Estimates, from a fitted model

ML-estimated room-temperature thermal conductivity [W/(m K)]:
AgF4GaP2: 1.51
Zr0.73Ti0.27CoSb: 11.8
KPSr: 1.76
B3Ca4LuO10: 2.57
CeFe4Sb11.4Ge0.6: 1.78
Sr8Al2ZnP8: 1.44
Mo3O12Yb2: 3.12
AgP3H5C5ClO3: 1.31